Estimates, from a fitted model

Re: ML-estimated shear modulus of K<sub>2</sub>V<sub>2</sub>H<sub>2</sub>Fe<sub>3</sub>O<sub>10</sub> [C2/m]
It's 55 GPa. Re: ML-estimated shear modulus of Hf<sub>0.9</sub>Nb<sub>0.1</sub>C<sub>0.87</sub>
It's 200 GPa.